Surrogate-model predictions

surrogate HSE06 predicts that the first-neighbour pair formed by Re occupying one Al site and S occupying one N site in wurtzite AlN has a binding energy (attraction positive) for Re_Al(+3) + S_N(+1) → Re_Al–S_N(+4) of -1.79 eV.
estimated r2SCAN predicts that C on N moving with a neighbouring V_N carrying total charge +2 in Si3N4 (P63/m) (β-phase) has a diffusion barrier of 4.04 eV.
ML-HSE06 gives an Ag atom occupying a Ga site next to Y replacing a Ga atom in InGaZnO4 (P2/m) (an ordered alloy) a binding energy for E_F pinned at mid-gap of 0.13 eV.
estimated HSE06 gives P on O's site next to interstitial O in bixbyite Y2O3 a binding energy in the neutral charge state of 3.65 eV.
ML-estimated HSE06 gives substitutional Mo on the In sublattice paired with a missing O atom in c-In2O3 (remark: shallow levels aren't counted) a (+2/+1) level measured from the valence band maximum of 2.16 eV.
ML-HSE06 predicts that the Zn-on-O substitution with an extra Fe atom between lattice sites as its nearest neighbour in wurtzite ZnO has an energy lowering upon pairing, Zn_O(0) + Fe_i(+1) → Zn_O–Fe_i(+1) of 1.03 eV.
ML-predicted r2SCAN predicts that antimony hopping via vacancies in TiN (Fm-3m) (rock-salt, on N's site, paired with a vacancy of N) has a kinetic barrier to long-range diffusion of 3.97 eV.
ML-HSE06 gives Te atom at an interstitial site with charge 0 in zinc-blende ZnSe a kinetic barrier to long-range diffusion of 0.76 eV.
estimated HSE06 predicts that Al on Ge's site next to Cd on Ge's site in diamond-cubic Ge has a binding energy (positive if they attract) (Al_Ge(-1) + Cd_Ge(-2) + 2 h⁺ → Al_Ge–Cd_Ge(-1)) of -0.04 eV.
surrogate HSE06 predicts that a complex of sulfur substituting for nitrogen and a W_Ga substitution in wurtzite GaN (remark: shallow levels aren't counted) has a transition level above valence band (+2/+1) of 2.15 eV.
surrogate HSE06 gives a complex of the Li_Hf substitutional defect and Y occupying one Zr site at nearest-neighbour separation in HfZrO4 (Pc) (an ordered alloy) (remark: shallow levels aren't counted) a location of ε(-1/-2) above the valence band edge of 1.48 eV.
surrogate HSE06 predicts that interstitial In diffusion in TiO2 (P42/mnm) (rutile, charge +1) has a kinetic barrier to long-range diffusion of 1.24 eV.
estimated HSE06 predicts that the nearest-neighbour pair of Hf at a site normally held by Al and the S_O substitutional defect in α-Al2O3 (remark: shallow levels aren't counted) has a +1/0 level, VBM-referenced of 6.5 eV.
ML-HSE06 gives As occupying one Mo site as a nearest neighbour of a single As atom replacing S in bulk 2H-MoS2 a binding energy of the neutral pair of 0.84 eV.
ML-predicted HSE06 gives a nearest-neighbor pair of an extra, interstitial O atom and Li replacing a Hf atom in monoclinic HfO2 (remark: shallow levels aren't counted) a ε(0/-1) − E_V of 1.32 eV.
surrogate HSE06 predicts that Sc on La's site next to interstitial Mn in hexagonal La2O3 (remark: shallow levels aren't counted) has a (+5/+4) level measured from the valence band maximum of 0.96 eV.
ML-predicted HSE06 predicts that C on O's site next to interstitial F in rhombohedral LaAlO3 has a complex binding energy for total charge -1 of 1.09 eV.
estimated HSE06 predicts that the Ga-on-As substitution paired with Na at an interstitial site at nearest-neighbour distance in zinc-blende GaAs (remark: shallow levels aren't counted) has an energy of the 0/-1 transition above the valence band top of 0.4 eV.
surrogate HSE06 gives As occupying one Si site adjacent to a single Mg atom replacing Si in 4H-SiC a reaction energy gain for As_Si(+1) + Mg_Si(-1) → As_Si–Mg_Si(0) of 0.55 eV.
surrogate HSE06 predicts that the Al_Sc-Li_i complex in cubic Sc2O3 has an energy gain upon Al_Sc(0) + Li_i(0) → Al_Sc–Li_i(0) of 0.67 eV.
ML-predicted HSE06 predicts that the +2 state of mobile interstitial Pd in GeO2 (rutile) has a migration enthalpy of 1.07 eV.
surrogate HSE06 predicts that the Se_O substitutional defect and F on the O sublattice on neighbouring sites in HfSiO4 (I41/amd) (remark: shallow levels aren't counted) has a +5/+4 thermodynamic level below the CBM of 7.23 eV.
surrogate HSE06 gives an extra, interstitial manganese atom beside platinum substituting for silicon in diamond cubic Si (Fd-3m) a binding energy (positive if they attract) (between neutral defects) of 1.57 eV.
surrogate HSE06 predicts that a complex of a Fe_Ga substitution and interstitial Be in monoclinic Ga2O3 has a neutral binding energy of 1.52 eV.
ML-predicted HSE06 gives As at a site normally held by Zr adjacent to a single Cr interstitial in monoclinic ZrO2 (P21/c) (remark: shallow levels aren't counted) an energy of the +4/+3 transition above the valence band top of 1.62 eV.
estimated r2SCAN gives the -2 state of C on interstitial sites in GaP (F-43m) (zinc-blende) a migration barrier of 1.09 eV.
ML-HSE06 gives a nearest-neighbor pair of interstitial Si and a F_i interstitial in α-quartz SiO2 (remark: shallow levels aren't counted) a transition level below conduction band (+1/-1) of 2.03 eV.
estimated HSE06 gives H at an interstitial site and a single C interstitial side by side in alpha-SnO (P4/nmm) a binding energy for E_F pinned at the conduction band's bottom of 1 eV.
surrogate HSE06 gives the Mg-on-W substitution adjacent to Re at a site normally held by W in 2H-WSe2 (remark: shallow levels aren't counted) a -1/-2 level, VBM-referenced of 0.72 eV.
ML-predicted HSE06 gives F at a site normally held by N immediately neighbouring the B vacancy in bulk hexagonal BN a binding energy for F_N(0) + v_B(-2) → F_N–v_B(-2) of 4.92 eV.
ML-predicted r2SCAN predicts that C_O + V_O complex in the 0 charge state in zircon, ZrSiO4 has an energy barrier for diffusion (excluding formation) of 2.26 eV.
ML-predicted HSE06 gives the Ni interstitial carrying total charge 0 in InP (F-43m) (zinc-blende) a migration barrier of 0.72 eV.